Approximate values from a learned model for real and hypothetical materials (not simulated directly)

At the ML-r²SCAN+rVV10 level, ordered La2Sn0.5Ge0.5Te(001) in P2/m shows a work function Φ of 4.12 eV. According to ML-r²SCAN, TiFe2Co(110) in F-43m has a work function Φ of 4.55 eV. At the ML-r²SCAN level, VFeNiRh(114) in Pmmm shows a work function Φ of 4.81 eV. According to ML-PBEsol, the (10-1) surface of La2MgGe2 in C2/m has a work function Φ of 2.94 eV.